Neural-network predictions for known or invented materials (not calculations).

At the ML-r²SCAN+rVV10 level, bilayer AgAlP2Se6 (remark: this method failed a lab check) shows a work of separation of 0.257 J/m^2.
According to ML-r²SCAN+rVV10, bilayer HfS5 (remark: this method failed a lab check) has a work of separation of 0.278 J/m^2.